Properties predicted by machine learning.

Calculations on an YRu<sub>2</sub>Zn<sub>20</sub>(110) slab (Fd-3m) with ML-r2SCAN yield an E<sub>surf</sub> of 1.35 J m-2. With ML-r2SCAN, we obtain for the (112) surface of HfMoAl (Imma) an E<sub>surf</sub> of 2.29 J m-2. Calculations on a TlCoZrSe<sub>3</sub>(10-2) slab (P2<sub>1</sub>/m) with ML-r2SCAN yield an E<sub>surf</sub> of 0.21 J m-2. With ML-r2SCAN+rVV10, we obtain for a Mn<sub>2</sub>V<sub>4</sub>O<sub>9</sub>(0001) slab (P-3c1) an E<sub>surf</sub> of 1.43 J m-2.